Surrogate-model predictions

ML-r²SCAN+rVV10 gives tetragonal Nb3B2(100) on top of hexagonal AuSn(10-10) a work of interfacial separation of 2.78 J/m^2.